rhombohedral Zr₃CuNb (R-3m, #166) | ML-DFT-r2SCAN | modulus of rigidity (G): 35.3 GPa